Properties predicted by machine learning for real and hypothetical materials (not calculations)

Te-Ga-Ge glass (29 at.% Ga and 22 at.% Ge, balance Te) by ML-r2SCAN+rVV10 (remark: a learned potential made the glass) -> formation energy E$_f$ -0.16 eV/atom
zinc gallium hafnium zirconium oxide glass (Zn$_{0.44}$Ga$_{0.25}$Hf$_{0.17}$Zr$_{0.14}$O$_{1.435}$) by ML-r2SCAN+rVV10 (remark: a learned potential made the glass) -> formation energy E$_f$ -2.47 eV/atom
non-crystalline Fe-B-P (12 at.% B and 6 at.% P, balance Fe) by ML-DFT (r2SCAN) (remark: a learned potential made the glass) -> formation energy E$_f$ 0.01 eV/atom
B-Mo-W-Y glass (21 at.% Mo, 10 at.% W and 9 at.% Y, balance B) by ML-DFT (r2SCAN) (remark: a learned potential made the glass) -> formation energy E$_f$ -0.16 eV/atom
non-crystalline Cu-Zr-Si (35 at.% Zr and 20 at.% Si, balance Cu) by ML-DFT (r2SCAN) (remark: a learned potential made the glass) -> formation energy E$_f$ -0.31 eV/atom
Ca$_{21.5}$Nb$_{12.7}$Hf$_8$O$_{34.6}$N$_{23.1}$ glass by ML-r2SCAN+rVV10 (remark: a learned potential made the glass) -> formation energy E$_f$ -2.48 eV/atom
amorphous C52Si24H24 at 2.339 g/cm³ by ML-r2SCAN+rVV10 (remark: a learned potential made the glass) -> formation energy E$_f$ 0.26 eV/atom
Ge-Ti-Si glass (28 at.% Ti and 7 at.% Si, balance Ge) by ML-DFT (r2SCAN) (remark: a learned potential made the glass) -> formation energy E$_f$ -0.07 eV/atom
hafnium yttrium oxide glass (Hf$_{0.65}$Y$_{0.35}$O$_{1.825}$) by ML-r2SCAN+rVV10 (remark: a learned potential made the glass) -> formation energy E$_f$ -3.77 eV/atom
lanthanum titanium tantalum oxide glass (La$_{0.63}$Ti$_{0.28}$Ta$_{0.09}$O$_{1.73}$) by ML-r2SCAN+rVV10 (remark: a learned potential made the glass) -> formation energy E$_f$ -3.62 eV/atom
amorphous Ge24Se44Te32 by ML-r2SCAN+rVV10 (remark: a learned potential made the glass) -> formation energy E$_f$ -0.08 eV/atom
silicon titanium boron oxide glass (Si$_{0.64}$Ti$_{0.21}$B$_{0.15}$O$_{1.925}$) by ML-r2SCAN+rVV10 (remark: a learned potential made the glass) -> formation energy E$_f$ -2.96 eV/atom
Te-Se-Ti glass (26 at.% Se and 23 at.% Ti, balance Te) by ML-r2SCAN+rVV10 (remark: a learned potential made the glass) -> formation energy E$_f$ -0.46 eV/atom
Ge-S-Si-Se glass (26 at.% S, 25 at.% Si and 20 at.% Se, balance Ge) by ML-r2SCAN+rVV10 (remark: a learned potential made the glass) -> formation energy E$_f$ -0.23 eV/atom
hafnium tellurium tantalum oxide glass (Hf$_{0.6}$Te$_{0.26}$Ta$_{0.14}$O$_{2.07}$) by ML-r2SCAN+rVV10 (remark: a learned potential made the glass) -> formation energy E$_f$ -2.94 eV/atom
non-crystalline B-Ti-Ta-W (30 at.% Ti, 22 at.% Ta and 11 at.% W, balance B) by ML-DFT (r2SCAN) (remark: a learned potential made the glass) -> formation energy E$_f$ -0.27 eV/atom
Nb-H-N-Ta glass (14 at.% H, 11 at.% N and 11 at.% Ta, balance Nb, 2.010 g/cm3) by ML-r2SCAN+rVV10 (remark: a learned potential made the glass) -> formation energy E$_f$ -0.17 eV/atom
zirconium gallium oxide glass (Zr$_{0.54}$Ga$_{0.46}$O$_{1.77}$) by ML-r2SCAN+rVV10 (remark: a learned potential made the glass) -> formation energy E$_f$ -2.97 eV/atom
indium tin scandium lanthanum oxide glass (In$_{0.61}$Sn$_{0.21}$Sc$_{0.11}$La$_{0.07}$O$_{1.605}$) by ML-r2SCAN+rVV10 (remark: a learned potential made the glass) -> formation energy E$_f$ -2.13 eV/atom
amorphous Si70Al20Na10 oxide by ML-r2SCAN+rVV10 (remark: a learned potential made the glass) -> formation energy E$_f$ -2.98 eV/atom
H-B-Lu-W glass (20 at.% B, 19 at.% Lu and 16 at.% W, balance H, 2.153 g/cm3) by ML-r2SCAN+rVV10 (remark: a learned potential made the glass) -> formation energy E$_f$ -0.26 eV/atom
amorphous Si77Ta23 oxide by ML-r2SCAN+rVV10 (remark: a learned potential made the glass) -> formation energy E$_f$ -2.98 eV/atom
indium aluminum silicon oxide glass (In$_{0.56}$Al$_{0.26}$Si$_{0.18}$O$_{1.59}$) by ML-r2SCAN+rVV10 (remark: a learned potential made the glass) -> formation energy E$_f$ -2.37 eV/atom
non-crystalline W-Pt (36 at.% Pt, balance W) by ML-DFT (r2SCAN) (remark: a learned potential made the glass) -> formation energy E$_f$ 0.12 eV/atom
amorphous Al-Si-Y-O-N (cation ratio Al:Si:Y = 77:14:9, N/(N+O) = 0.49) by ML-r2SCAN+rVV10 (remark: a learned potential made the glass) -> formation energy E$_f$ -2.27 eV/atom
amorphous Si76Hf24 oxide by ML-r2SCAN+rVV10 (remark: a learned potential made the glass) -> formation energy E$_f$ -3.11 eV/atom
SiB$_{1.222}$ glass (2.738 g/cm3) by ML-r2SCAN+rVV10 (remark: a learned potential made the glass) -> formation energy E$_f$ 0.30 eV/atom
Al$_{37}$Mg$_{6.5}$O$_{45.1}$N$_{11.3}$ glass by ML-r2SCAN+rVV10 (remark: a learned potential made the glass) -> formation energy E$_f$ -2.77 eV/atom
silicon potassium oxide glass (Si$_{0.51}$K$_{0.49}$O$_{1.265}$) by ML-r2SCAN+rVV10 (remark: a learned potential made the glass) -> formation energy E$_f$ -2.74 eV/atom
Si-Nb-H glass (35 at.% Nb and 6 at.% H, balance Si, 2.555 g/cm3) by ML-r2SCAN+rVV10 (remark: a learned potential made the glass) -> formation energy E$_f$ -0.01 eV/atom
C-B glass (29 at.% B, balance C, 2.144 g/cm3) by ML-r2SCAN+rVV10 (remark: a learned potential made the glass) -> formation energy E$_f$ 0.47 eV/atom
tantalum titanium oxide glass (Ta$_{0.55}$Ti$_{0.45}$O$_{2.275}$) by ML-r2SCAN+rVV10 (remark: a learned potential made the glass) -> formation energy E$_f$ -3.13 eV/atom